Output of a DFT surrogate (not calculations)

Within ML-DFT-r2SCAN, amorphous Ga79Ti14Sc7 oxynitride with 10% N (remark: a learned potential made the glass) is found to have an estimated electronic gap counting tail states of 2.85 eV. Within ML-DFT-HSE06, amorphous Ga8Te92 (remark: a learned potential made the glass) is found to have an estimated band gap excluding tail states of 1.13 eV. Sb₂₀Te₃₇Se₄₃ glass was studied in ML-r2SCAN+D3 (remark: a learned potential made the glass), where its estimated band gap excluding tail states equals 0.96 eV. Within ML-r2SCAN+D3, Ge₄₇Se₃₁S₂₂ glass (remark: a learned potential made the glass) is found to have an estimated band gap excluding tail states of 1.63 eV. Within ML-DFT-HSE06, Si₀.₇₄Ta₀.₁₇Al₀.₀₉O₁.₄₈₄N₀.₃₇₁ glass (remark: a learned potential made the glass) is found to have an estimated electronic gap counting tail states of 3.72 eV. Within ML-DFT-HSE06, Si₀.₆Y₀.₂₅Ti₀.₁₅O₁.₇₁₁N₀.₁₀₉ glass (remark: a learned potential made the glass) is found to have an estimated electronic gap counting tail states of 4.10 eV. Within ML-DFT-HSE06, non-crystalline 88.3SiO₂·4.5La₂O₃·3.9Sc₂O₃·3.4Al₂O₃ (remark: a learned potential made the glass) is found to have an estimated electronic gap counting tail states of 5.85 eV. Within ML-DFT-HSE06, amorphous Si92Sr8 oxynitride with 13% N (remark: a learned potential made the glass) is found to have an estimated electronic gap counting tail states of 4.77 eV. Ge₁₅Si₂₀As₆₅ glass was studied in ML-DFT-HSE06 (remark: a learned potential made the glass), where its estimated band gap excluding tail states equals 1.80 eV. Ga₈Ge₃Te₆Se₈₃ glass was studied in ML-r2SCAN+D3 (remark: a learned potential made the glass), where its estimated band gap excluding tail states equals 1.35 eV. Within ML-DFT-HSE06, Si₀.₄₉Nb₀.₄₄Y₀.₀₇O₁.₂₀₉N₀.₆₅₁ glass (remark: a learned potential made the glass) is found to have an estimated electronic gap counting tail states of 3.01 eV. amorphous Sb67Al24Sc9 oxynitride with 28% N was studied in ML-DFT-HSE06 (remark: a learned potential made the glass), where its estimated electronic gap counting tail states equals 2.86 eV. Within ML-DFT-HSE06, Si₀.₅₂Mg₀.₃₉La₀.₀₉O₁.₁₃₈N₀.₂₈₅ glass (remark: a learned potential made the glass) is found to have an estimated electronic gap counting tail states of 4.46 eV. Si₀.₅₃La₀.₄₇O₀.₈₈₃N₀.₅₈₈ glass was studied in ML-DFT-r2SCAN (remark: a learned potential made the glass), where its estimated electronic gap counting tail states equals 3.08 eV. (Y₂O₃)₀.₂₂₇(HfO₂)₀.₄₆₆(SiO₂)₀.₃₀₇ glass was studied in ML-DFT-HSE06 (remark: a learned potential made the glass), where its estimated electronic gap counting tail states equals 5.38 eV. amorphous Si89Y11 oxynitride with 17% N was studied in ML-DFT-r2SCAN (remark: a learned potential made the glass), where its estimated electronic gap counting tail states equals 3.83 eV. Ga₀.₅₈Mg₀.₄₂O₀.₉₇N₀.₂₁₃ glass was studied in ML-DFT-HSE06 (remark: a learned potential made the glass), where its estimated electronic gap counting tail states equals 3.41 eV. Within ML-DFT-r2SCAN, (SiO₂)₀.₆₅₅(Y₂O₃)₀.₁₉(MgO)₀.₁₅₅ glass (remark: a learned potential made the glass) is found to have an estimated electronic gap counting tail states of 4.63 eV. (MgO)₀.₅₃₁(SiO₂)₀.₃₃₉(Al₂O₃)₀.₀₆₈(Ta₂O₅)₀.₀₆₂ glass was studied in ML-DFT-r2SCAN (remark: a learned potential made the glass), where its estimated electronic gap counting tail states equals 4.18 eV. Ge₁₆Sb₃₀Se₂₇S₂₇ glass was studied in ML-DFT-HSE06 (remark: a learned potential made the glass), where its estimated band gap excluding tail states equals 1.96 eV. Within ML-DFT-HSE06, amorphous As63Sr37 oxynitride with 14% N (remark: a learned potential made the glass) is found to have an estimated electronic gap counting tail states of 3.89 eV. (SiO₂)₀.₈₁(Al₂O₃)₀.₁₅₅(Y₂O₃)₀.₀₃₆ glass was studied in ML-DFT-HSE06 (remark: a learned potential made the glass), where its estimated electronic gap counting tail states equals 5.91 eV. amorphous Si74Al20Y6 oxide was studied in ML-DFT-r2SCAN (remark: a learned potential made the glass), where its estimated electronic gap counting tail states equals 4.82 eV. Te₀.₇₇Mg₀.₂₃O₁.₄₆₉N₀.₂ glass was studied in ML-DFT-HSE06 (remark: a learned potential made the glass), where its estimated electronic gap counting tail states equals 3.22 eV.